Output of a DFT surrogate for possibly hypothetical materials

1. orthorhombic sodium metasilicate (Cmc21): ML-DFT (r2SCAN) ionic permittivity 3.02
2. tetragonal Sr2CuPt2O7 (P-421m): ML-r2SCAN and HSE06 ionic permittivity 7.6
3. rhombohedral ordered Hg0.2Zn0.8S (R3m): ML-r2SCAN and r2SCAN+rVV10 ionic permittivity 4.12
4. triclinic CuPdTeO6 (P-1): ML-DFT (r2SCAN) ionic permittivity 5.8
5. orthorhombic copper(II) fluoride (Cmce): ML-PBEsol+U ionic permittivity 3.46
6. monoclinic ordered K0.6Na0.4VGa2O6 (P21): ML-DFT (r2SCAN) ionic permittivity 5.7
7. orthorhombic CsScSiO4 (Pna21): ML-DFT (r2SCAN) ionic permittivity 5.9
8. RbLaS2 (R-3m): ML-r2SCAN and r2SCAN+rVV10 ionic permittivity 7.1
9. orthorhombic Be4NiO5 (Cmc21): ML-DFT (r2SCAN) ionic permittivity 4.34
10. orthorhombic InZnTiO(PO4)2 (Pnma): ML-r2SCAN+U and HSE06 ionic permittivity 5.8
11. C10H7ClN4O7 (P-1): ML-DFT (r2SCAN) ionic permittivity 1.67
12. BaMnTeO6 (C2/c): ML-r2SCAN+U and HSE06 ionic permittivity 7.3
13. Na3LaBi3BO9 (C2/m): ML-DFT (r2SCAN) ionic permittivity 19.1
14. FeGa(AsO4)2 (C2/m): ML-r2SCAN+U and HSE06 ionic permittivity 7.7
15. triclinic C22H28Cl6O2Sn2 (P-1): ML-r2SCAN+rVV10 and PBEsol+U ionic permittivity 1.28
16. triclinic Ga2Si2O5(OH)4 (P1): ML-r2SCAN and r2SCAN+rVV10 ionic permittivity 2.93